A fitted model's guesses for materials that may not exist (not simulated directly)

GaSb/Cd0.5Hg0.5S heterostructure on a (001) InP substrate by ML-HSE06+SOC => estimated second layer's gap 1.17 eV
Pb(001) coating on LaAlO3(10−14) by ML-r2SCAN+rVV10 (remark: this method failed a lab check) => contact angle 86 degrees
Cu3In15Zn2Al4 (space group P-4m2) by ML-r2SCAN meta-GGA => interband ε2 (3 eV) 7.75
RuCoAs (space group P-62m) by ML-r2SCAN meta-GGA => absorption of a small sphere in water (400 to 700 nm) 11.5 μm²/μm³
GdO2 (space group I4/mmm) by ML-r2SCAN meta-GGA => hydrostatic bulk modulus 149 GPa
Rb9LaSb2Se9 (space group P4/ncc) by ML-r2SCAN+rVV10 => cohesive energy with spin-orbit coupling 3.24 eV/atom
PtMnO4 (space group P21/c) by ML-r2SCAN+U => widest phonon gap 72 cm-1
Hf7ScSe12 (space group Pca21) by ML-r2SCAN meta-GGA => cohesive energy 5.49 eV/atom
MgSc2 (space group Pnma) by ML-r2SCAN meta-GGA => interband ε2 (1.5 eV) 21.9
Be2YBaN3 (space group P21) by ML-r2SCAN, of the electrons alone, at long wavelengths => refractive index 2.41
Ta2HoTbO8 (space group C2/c) by ML-r2SCAN meta-GGA (remark: 4f levels left out) => estimated band gap with spin-orbit coupling 4.71 eV
Y8Sr2Ge (space group Amm2) by ML-r2SCAN meta-GGA => absorption of a small sphere in water (700 to 1350 nm) 6.26 μm²/μm³
Sr4SbPO (space group I4mm) by ML-r2SCAN meta-GGA => size of hydrostatic d 3.90 pC/N
C28H28MnN6O12 (space group P-1) by ML-r2SCAN+rVV10 => distance to the next conduction band of its spin 0.12 eV
Cr2AlTlO8 (space group P-3m1) by ML-r2SCAN shifted to the HSE06 gap => Abbe number 14.4
Mg3Pt4Ga2 (space group P-3m1) by ML-r2SCAN meta-GGA => lowest plasma frequency 4.86 eV